# A fitted model's guesses for materials that may not exist (not calculations)

Calculations on O4 Ru1 Y1(1 0 -1) surface (P2₁/c) (from the bulk band edges) with ML-r²SCAN yield an ionization potential (IP) of 6.2 eV.

With ML-r²SCAN, we obtain for Ag2 Al1 F5(0 1 0) surface (Cmcm) (from the bulk band edges) an ionization potential (IP) of 6.7 eV.

Calculations on La4 O1 Te6 Zn1(10-10) surface (P6₃mc) (from the bulk band edges) with ML-r²SCAN yield an ionization potential (IP) of 5.2 eV.

Calculations on the (010) surface of BaGeO3 (C2/c) (from the bulk band edges) with ML-r²SCAN yield an ionization potential (IP) of 5.7 eV.

With ML-HSE, we obtain for the (010) surface of TiRuO4 (Cmmm) (from the bulk band edges) an ionization potential (IP) of 7.1 eV.

Calculations on Mg2 Ni1 O5 Zn2(01-12) surface (R-3m) (from the bulk band edges) with ML-r2SCAN+U yield an ionization potential (IP) of 5.5 eV.

Calculations on the (100) surface of Ag3Ga2P3 (Cmc21) (from the bulk band edges) with ML-r2SCAN+rVV10 yield an ionization potential (IP) of 4.8 eV.

Calculations on Al3 C5 N7 Si8(1 0 0) surface (P2₁3) (from the bulk band edges) with ML-HSE yield an ionization potential (IP) of 6.4 eV.

With ML-r²SCAN, we obtain for Am1 O4 Sr2(0 1 0) surface (Pbam) (from the bulk band edges) an ionization potential (IP) of 3.1 eV.

With ML-HSE, we obtain for the (110) surface of CdSc2Se4 (Fd-3m) (from the bulk band edges) an ionization potential (IP) of 6.0 eV.

With ML-r2SCAN+U, we obtain for Ba1 Co2 O4(3 1 1) surface (Fd-3m) (from the bulk band edges) an ionization potential (IP) of 4.3 eV.

Calculations on the (01-13) surface of ScInS3 (P3m1) (from the bulk band edges) with ML-r2SCAN+rVV10 yield an ionization potential (IP) of 6.3 eV.